Learned estimates of DFT results for real and hypothetical materials

diarsenic pentaselenide(-111) slab (P-1) by ML-r2SCAN meta-GGA => ionisation energy 5.7 eV